Estimates for ideal, clean interfaces

[ML-predicted r2SCAN+rVV10] Mo₂C(111) deposited on BaSnF₆(11-20) (remark: this method failed a lab check: work of separation): ideal work of separation = 0.8 J m⁻²
[ML-predicted r2SCAN+rVV10] Pm-3m MgPd(111) on F-43m BN(111)B (remark: this method failed a lab check: work of separation): ideal work of separation = 2.9 J m⁻²
[ML-predicted r2SCAN+rVV10] ZrC(100) deposited on YB₁₂(100): ideal work of separation = 3 J m⁻²
[ML-predicted r2SCAN+rVV10] R-3c Zr3O(0001) on P-3m1 HfS2(0001) (remark: this method failed a lab check: work of separation): ideal work of separation = 2.1 J m⁻²
[ML-predicted r2SCAN+rVV10] NbB₂(10-11) deposited on tetragonal HfO₂(100) (remark: this method failed a lab check: work of separation): ideal work of separation = 1.6 J m⁻²
[ML-predicted r2SCAN+rVV10] TbAs(100) deposited on PdSi(011): ideal work of separation = 1.4 J m⁻²
[ML-predicted r2SCAN+rVV10] NdCd(111) deposited on Re(0001): ideal work of separation = 3.2 J m⁻²
[ML-predicted r2SCAN+rVV10] CaCd₂P₂(10-11) deposited on Sr₂In₂O₅(100): ideal work of separation = 1.3 J m⁻²